Estimated by a model fitted to DFT

Within ML-estimated r2SCAN+rVV10, a SrTl (110)/AgAlO2 (10-10) stack (remark: this method failed a lab check: work of separation) is found to have an interface separation energy of 1.25 J/m².